Estimates, from a fitted model

For each compound: ML-estimated heat conductivity [W/(cm K)]; ML-estimated tensile modulus [GPa]
CeO6TaZn2 = 0.0227, 165
BaS3Sn = 0.0102, 68
Al1.8Ga0.2Se3 = 0.0147, 55
Ag2SiSb2 = 0.116, 51
Fe6MoO12 = 0.051, 169
O20Pd3Tl8V4 = 0.0125, 39.6
BeSiP1.97As0.03 = 0.452, 172
BiS2Tb6 = 0.0273, 89
ZnSi0.8Sn0.2As2 = 0.063, 105
Cs2EuF8Y (space group I41/a) = 0.0169, 48.0
Cd2Ge (space group Fm-3m) = 0.176, 65
BiInO12Pr6 = 0.0131, 131
LiOBi (space group F-43m) = 0.180, 47.9
Cs2GaP2 = 0.0110, 24.7
zinc hydride (ZnH2) = 0.0501, 39.4
Ag9O18P3Yb4 = 0.0189, 89
CaNiO4Sn = 0.0444, 169
CsCd2Cl5 = 0.0069, 23.8
B3Cd4ErO10 = 0.0224, 105
Cr2S4Sr = 0.0241, 92
Cl18Cs3Ni6Tl = 0.0093, 23.7
CsOs2Sb2 (space group I4/mmm) = 0.065, 62
KScSe2 = 0.0275, 68
Dy3NdS6 = 0.0148, 93